ML-r²SCAN with HSE06 band edges predicts that the RhSn2–BAs(001) interface (remark: this method failed a lab check) has an electron barrier of 1.4 eV.
ML-r²SCAN with HSE06 band edges gives the PdCoO2–β-Ga2O3(-201) interface (remark: this method failed a lab check) an electron barrier of 1.9 eV.
ML-r²SCAN with HSE06 band edges predicts that ZrPt3 on H-terminated diamond(001) (remark: this method failed a lab check) has an electron barrier of 4.7 eV.
ML-r²SCAN with HSE06 band edges predicts that the HfPd3–GaAs(110) interface (remark: this method failed a lab check) has an electron barrier of 0.6 eV.
ML-r²SCAN with HSE06 band edges gives the VIr–AlGaN2(000-1) interface (remark: this method failed a lab check) an electron barrier of 1.5 eV.
ML-r²SCAN with HSE06 band edges predicts that the RhTe2–Si(110) interface, with Pd segregated at the interface (remark: this method failed a lab check) has an electron barrier of 0.6 eV.
ML-r²SCAN with HSE06 band edges gives Ti3Rh5 on O-terminated diamond(001) (remark: this method failed a lab check) an electron barrier of 3.3 eV.
ML-r²SCAN with HSE06 band edges predicts that Hf3Ge2 on 4H-SiC(0001) (remark: this method failed a lab check) has an electron barrier of 0.9 eV.
ML-r²SCAN with HSE06 band edges predicts that Zr5Ge3 on ZnO(0001) (remark: this method failed a lab check) has an electron barrier of -0.8 eV.
ML-r²SCAN with HSE06 band edges predicts that the NbPd3–Si(110) interface (remark: this method failed a lab check) has an electron barrier of 0.6 eV.
ML-r²SCAN with HSE06 band edges predicts that MgAu on ZnS(110) (remark: this method failed a lab check) has an electron barrier of 1.4 eV.
ML-r²SCAN with HSE06 band edges predicts that the RuB2–β-Ga2O3(-201) interface (remark: this method failed a lab check) has an electron barrier of -0.1 eV.